Learned estimates of DFT results for known or invented materials (not first-principles results).

[ML-r2SCAN with HSE06's shift] a-Hf₀.₅₅Al₀.₄₅O₁.₃₆N₀.₂₈ (remark: a learned potential made the glass; this method failed a lab check): predicted optical band gap (Tauc) = 4.35 eV
[ML-r2SCAN with HSE06's shift] a-Se₄₁Sb₃₇As₁₂Ge₁₀ (remark: a learned potential made the glass; this method failed a lab check): predicted optical band gap (Tauc) = 0.79 eV
[ML-r2SCAN with HSE06's shift] amorphous Zr92Al8 oxynitride with 33% N (remark: a learned potential made the glass; this method failed a lab check): predicted optical band gap (Tauc) = 3.34 eV
[ML-r2SCAN with HSE06's shift] a-Al₀.₅Hf₀.₅O₁.₁₇N₀.₃₉ (remark: a learned potential made the glass; this method failed a lab check): predicted optical band gap (Tauc) = 4.16 eV
[ML-r2SCAN with HSE06's shift] amorphous Si27Ge27S46 (remark: a learned potential made the glass; this method failed a lab check): predicted optical band gap (Tauc) = 1.34 eV
[ML-r2SCAN with HSE06's shift] a-Zr₀.₉Al₀.₁O₁.₃₅N₀.₄ (remark: a learned potential made the glass; this method failed a lab check): predicted optical band gap (Tauc) = 3.60 eV
[ML-r2SCAN with HSE06's shift] a-Al₀.₈₇Si₀.₁₃O₁.₄₁N₀.₁₁ (remark: a learned potential made the glass; this method failed a lab check): predicted optical band gap (Tauc) = 5.45 eV
[ML-r2SCAN with HSE06's shift] a-La₂O₃-MgO-SiO₂ (41.8 mol% La₂O₃ and 14.2 mol% SiO₂, balance MgO) (remark: a learned potential made the glass; this method failed a lab check): predicted optical band gap (Tauc) = 5.20 eV
[ML-r2SCAN with HSE06's shift] a-Bi₂O₃-MgO-Ta₂O₅ (41.3 mol% MgO and 12.7 mol% Ta₂O₅, balance Bi₂O₃) (remark: a learned potential made the glass; this method failed a lab check): predicted optical band gap (Tauc) = 3.51 eV
[ML-r2SCAN with HSE06's shift] a-Al₂O₃-Nb₂O₅ (26 mol% Nb₂O₅, balance Al₂O₃) (remark: a learned potential made the glass; this method failed a lab check): predicted optical band gap (Tauc) = 4.42 eV
[ML-r2SCAN with HSE06's shift] amorphous Si34Te15Ga51 (remark: a learned potential made the glass; this method failed a lab check): predicted optical band gap (Tauc) = 0.86 eV
[ML-r2SCAN with HSE06's shift] a-HfO₂-Al₂O₃-Nb₂O₅ (20.7 mol% Al₂O₃ and 17.2 mol% Nb₂O₅, balance HfO₂) (remark: a learned potential made the glass; this method failed a lab check): predicted optical band gap (Tauc) = 4.39 eV
[ML-r2SCAN with HSE06's shift] a-Se₄₉Ta₂₅Te₁₇Ag₉ (remark: a learned potential made the glass; this method failed a lab check): predicted optical band gap (Tauc) = 1.43 eV
[ML-r2SCAN with HSE06's shift] amorphous Ni72Zr11Sc10Ta7 oxide (remark: a learned potential made the glass; this method failed a lab check): predicted optical band gap (Tauc) = 4.37 eV
[ML-r2SCAN with HSE06's shift] a-Ga₂O₃-GeO₂-B₂O₃-La₂O₃ (37.9 mol% Ga₂O₃, 8.3 mol% B₂O₃ and 5.3 mol% La₂O₃, balance GeO₂) (remark: a learned potential made the glass; this method failed a lab check): predicted optical band gap (Tauc) = 4.23 eV
[ML-r2SCAN with HSE06's shift] a-In₂O₃-GeO₂-SnO₂-WO₃ (18.8 mol% GeO₂, 18.8 mol% SnO₂ and 17.4 mol% WO₃, balance In₂O₃) (remark: a learned potential made the glass; this method failed a lab check): predicted optical band gap (Tauc) = 3.06 eV
[ML-r2SCAN with HSE06's shift] amorphous Ag3Se82Te15 (remark: a learned potential made the glass; this method failed a lab check): predicted optical band gap (Tauc) = 0.96 eV
[ML-r2SCAN with HSE06's shift] amorphous Al63La37 oxynitride with 8% N (remark: a learned potential made the glass; this method failed a lab check): predicted optical band gap (Tauc) = 4.92 eV
[ML-r2SCAN with HSE06's shift] a-GeO₂-SiO₂-WO₃ (34 mol% SiO₂ and 22 mol% WO₃, balance GeO₂) (remark: a learned potential made the glass; this method failed a lab check): predicted optical band gap (Tauc) = 4.70 eV
[ML-r2SCAN with HSE06's shift] a-Al₂O₃-Ta₂O₅-ZrO₂ (38.3 mol% Ta₂O₅ and 13.1 mol% ZrO₂, balance Al₂O₃) (remark: a learned potential made the glass; this method failed a lab check): predicted optical band gap (Tauc) = 4.92 eV
[ML-r2SCAN with HSE06's shift] amorphous Al₂O₃/La₂O₃-doped HfO₂ (17.8 mol% Al₂O₃ and 4.9 mol% La₂O₃) (remark: a learned potential made the glass; this method failed a lab check): predicted optical band gap (Tauc) = 5.66 eV
[ML-r2SCAN with HSE06's shift] a-Te₈₂Sb₁₀As₈ (remark: a learned potential made the glass; this method failed a lab check): predicted optical band gap (Tauc) = 0.49 eV
[ML-r2SCAN with HSE06's shift] amorphous Sb36Ge36Se28 (remark: a learned potential made the glass; this method failed a lab check): predicted optical band gap (Tauc) = 0.33 eV
[ML-r2SCAN with HSE06's shift] a-Se₇₆Ge₁₈Te₆ (remark: a learned potential made the glass; this method failed a lab check): predicted optical band gap (Tauc) = 1.55 eV